## SrZrN$_{2}$ [R-3m]
ML-HSE06 with spin-orbit coupling where it matters, over all directions results
m$_{e}$*: 0.29 m0

## LiGa$_{4}$GeSb$_{3}$ [P1]
ML-r²SCAN+rVV10 results
m$_{e}$*: 0.126 m0